Calculated results with some random noise added

Formula, Symmetry, Case, Functional, Remark, Energy of the 0/-1 transition above the valence band top [eV]
2H-MoS2, P63/mmc, nearest-neighbor pair of a V_Mo vacancy and P at a S site, approximate HSE06, P_S–v_Mo(0) can rearrange into a lower defect; P_S–v_Mo(-1) can rearrange into a lower defect; P_S–v_Mo can rearrange into a lower defect, 0.56